Values estimated by a neural network for known or invented materials (not first-principles results)

| Formula | Space group | Case | Theory | Surface formation energy [J/m2] |
|---|---|---|---|---|
| NaLiMnTe₂ (sodium lithium manganese telluride) | P3m1 | (11-20) surface plane | ML-r²SCAN+rVV10 | 0.47 |
| rock salt protactinium nitride | - | (111) surface plane | ML-r²SCAN+rVV10 | 2.60 |
| KHg2Rh2 | P4/nmm | (101) surface | ML-r²SCAN+rVV10 | 0.73 |
| YGePt | Cmcm | (131) surface plane | ML-r2SCAN | 1.25 |
| Cu3Sb | Pm-3m | (111) surface | ML-r2SCAN | 0.67 |
| Zr₃Ni₄Sn₃Bi₂ intermetallic | I-42m | (112) surface plane | ML-r²SCAN+rVV10 | 1.74 |
| CsKNaBP2 | P4/nmm | (101) surface | ML-r2SCAN | 0.29 |
| magnesium acetylide (MgC₂) | P4₁2₁2 | (001) surface plane | ML-r2SCAN | 0.72 |
| CaZn2Se3 | Cmc21 | (010) surface | ML-r2SCAN | 0.37 |
| CsHgSbSe₃ | Cmc2₁ | (111) surface plane | ML-r²SCAN+rVV10 | 0.32 |
| NaCaPt₆Co₂B₂ | P6/mmm | (10-11) surface plane | ML-r2SCAN | 1.59 |
| Ir₂Ni₇ intermetallic | P-31m | (2-1-11) surface plane | ML-r2SCAN | 2.16 |
| V₂CTe | P6₃/mmc | (0001) surface plane | ML-r2SCAN | 0.34 |
| CuAl₃P₂Se₂ | C2 | (001) surface plane | ML-r2SCAN | 0.63 |
| Li₂Ni₃Sn intermetallic | P-3m1 | (11-21) surface plane | ML-r²SCAN+rVV10 | 1.44 |
| CaNiGe₂Si | I4mm | (110) surface plane | ML-r2SCAN | 0.96 |
| Ca₂Pd₂Ag intermetallic | C2/c | (001) surface plane | ML-r2SCAN | 0.95 |
| Pd₂Cu₅Si (palladium copper silicide) | Pbam | (100) surface plane | ML-r2SCAN | 1.57 |
| HfIrGe (hafnium iridium germanide) | P-62m | (20-21) surface plane | ML-r2SCAN | 1.79 |
| Ca₂Ti₃O₈ (calcium titanium oxide) | C2/m | (100) surface plane | ML-r2SCAN | 0.93 |
| BaLaPdS₃ (barium lanthanum palladium sulfide) | Cmcm | (010) surface plane | ML-r²SCAN+rVV10 | 0.66 |
| MoNi₃As₃ (molybdenum nickel arsenide) | Amm2 | (113) surface plane | ML-r²SCAN+rVV10 | 1.35 |
| ZrTiCo₂ intermetallic | P4/mmm | (110) surface plane | ML-r2SCAN | 2.06 |
| PaPt2Zn | P63/mmc | (10-13) surface | ML-r2SCAN | 1.54 |
| YReB₄ (yttrium rhenium boride) | Pbam | (211) surface plane | ML-r2SCAN | 2.37 |
| Y₈P₃NS₄ | R-3m | (01-15) surface plane | ML-r2SCAN | 0.87 |
| VW4Si3 | I4/mcm | (211) surface | ML-r2SCAN | 2.58 |
| HoMgNi intermetallic | Cmcm | (130) surface plane | ML-PBEsol | 1.14 |
| Sr8Zn8Sn8Ge8AsN31 | P1 | (101) surface | ML-r2SCAN | 1.27 |
| Zn₃Ta₂C₃ (zinc tantalum carbide) | R-3m | (10-11) surface plane | ML-r2SCAN | 1.42 |
| Sm₂LuAg₃Ge₃ (samarium lutetium silver germanide) | P-62m | (10-10) surface plane | ML-r2SCAN | 1.36 |
| CaNi₄S₆ (calcium nickel sulfide) | Cmcm | (130) surface plane | ML-r2SCAN | 0.57 |